Estimates, from a fitted model

For each compound: ML-estimated bandgap [eV]; ML-estimated Young modulus [GPa]; ML-estimated enthalpy of formation [eV/at.]
Sr2B4H2O9, 6.35 89 -2.66
FeC2(SeN)2, 3.00 30.0 0.22
Na5K6(NdO2)11, 5.04 115 -2.94
NiPO3, 4.11 138 -1.98
GaSBr, 3.61 30.4 -1.01
NaTiB2H10N2, 4.13 32.8 -0.39
Al0.1In0.106Ga0.37C0.424N, 3.73 100 -0.29
CoHgGeS4, 2.01 60 -0.45